Machine-learning estimates for possibly hypothetical materials.

We ran ML-r2SCAN+U, with HSE06's ε∞ on FeSb2O6 (C2/m, No. 12) and found that its static dielectric constant is 11.
We ran ML-r²SCAN on Ti4Ag2Ge2MoO16 (I212121, No. 24) and found that its electron band mass is 3 m_0.
We ran ML-r2SCAN+rVV10 on the aluminum nitride (10−10) (wurtzite structure)–CuAu(101) interface (remark: this method failed a lab check) and found that its ideal work of separation (W_sep) is 1.9 J m⁻².
We ran ML-HSE on CaCr2Sb2(PO4)4 (P-1) and found that its estimated E_gap is 3.5 eV.
We ran ML-r²SCAN on WSnRh14 intermetallic (P4/mmm, No. 123) and found that its estimated E_gap is 0.0 eV.
When hafnium zirconium ruthenium fluoride (HfZrRu2F16) (I-4, No. 82) is calculated with ML-r2SCAN+rVV10, the shear modulus is 29 GPa.
When a (111) slab of ScRu3Al2 intermetallic (Cccm, No. 66) is calculated with ML-r²SCAN, the DFT-r2SCAN adsorption energy of atomic fluorine is -1.6 eV.
We ran ML-r²SCAN on Zr2Al4MoRuPtRh (I-4m2) and found that its bulk elastic modulus is 174 GPa.
When actinium gallium fluoride (AcGaF6) (R-3m, No. 166) is calculated with ML-r²SCAN, the electron band mass is 0.5 m_0.
When strontium silver oxide (Sr2Ag2O5) (Pna21, No. 33) is calculated with ML-HSE, the ε∞ is 4.5.
We ran ML-r2SCAN+rVV10 on AlTaS4 (Cc) and found that its estimated E_gap is 0.6 eV.
We ran ML-r²SCAN on Ag3Pb on amorphous Al2O3 (remark: a learned potential made the glass) and found that its rigid work of separation is 0.4 J m⁻².
When amorphous barium silicon oxynitride (Ba0.84Si0.16O0.902N0.172) is calculated with ML-r²SCAN (remark: a learned potential made the glass), the static k value is 18.
We ran ML-r²SCAN on a (101) slab of lanthanum dititanate (La2Ti2O7) (P41212, No. 92) (from the bulk band edges) and found that its E_vac − E_VBM is 6.3 eV.
When a (100) slab of rubidium thorium rhenium nitride (RbThReN4) (P21/m, No. 11) is calculated with ML-r²SCAN, the E_vac − E_VBM is 3.3 eV.
We ran ML-HSE on lithium borocarbide (LiBC) (P63/mmc, No. 194) and found that its formation energy is -0.3 eV/atom.
When Sr16Al24O48Te3S (F-43m, No. 216) is calculated with ML-r²SCAN, the formation energy is -3.2 eV/atom.
We ran ML-r2SCAN+rVV10 with HSE06 band edges on the magnesium oxide (001) (rock salt structure)–ruthenium aluminide (110) interface and found that its n-type barrier height is 3.5 eV.
When Cd0.3125Mg0.6875S0.9375Se0.0625/InP on Ge(110) is calculated with ML-HSE06 + SOC (remark: this method failed a lab check), the valence-band edge of Cd0.3125Mg0.6875S0.9375Se0.0625 above that of InP is -1.7 eV.
When the BaGaP2N5 (412) surface (Pm, No. 6) is calculated with ML-r2SCAN+rVV10, the surface energy is 1.5 J m⁻².
We ran ML-r²SCAN on Sr2AgAu3Zn4 intermetallic (P-4m2, No. 115) and found that its Drude plasma energy ħΩ_p is 5.0 eV.
When AgCo on amorphous HfO2 is calculated with ML-r²SCAN (remark: a learned potential made the glass; this method failed a lab check), the effective workfunction Φ_eff is 4.0 eV.
We ran ML-r2SCAN+rVV10 with HSE06 band edges on the tin dioxide (110) (rutile structure)–tin(100) interface and found that its n-type barrier height is -0.4 eV.
When the (111) surface of CrHfTe4 (P2/m) is calculated with ML-RPBE, the CO adsorption energy (RPBE) is -0.5 eV.
We ran ML-r²SCAN on terbium cobalt germanide (TbCo2Ge2) (I4/mmm, No. 139) and found that its ρ(300 K) is 18 μΩ cm.
When a dilute Mn solute in Ti (P63/mmc) is calculated with ML-r²SCAN, the enthalpy of solution from the pure element is 0.1 eV.
When the Sc5Pb3/aluminum nitride (10-10) contact is calculated with ML-r2SCAN with HSE06 band edges (remark: this method failed a lab check), the n-type barrier height is 2.2 eV.
We ran ML-r2SCAN with hybrid band edges on a-Mg0.7Ta0.3O2.5 on top of gallium nitride (remark: a learned potential made the glass; this method failed a lab check) and found that its conduction-band edge of Mg0.7Ta0.3O2.5 above that of GaN is 2.0 eV.
We ran ML-HSE06 with spin-orbit coupling where it matters, averaged at 300 K, over all directions on AgZnMgBTe4 (P222, No. 16) and found that its direction-averaged hole mass from HSE06 is 0.5 m_0.
When palladium in aluminum at 400 K is calculated with ML-r²SCAN, the grain-boundary segregation free energy ΔG_seg is -0.4 eV.
When RuRh2 (I4/mmm) is calculated with ML-r2SCAN+rVV10, the bulk elastic modulus is 311 GPa.
We ran ML-PBE0 on C11H13NO3S (P-1, No. 2) and found that its static dielectric constant is 3.7.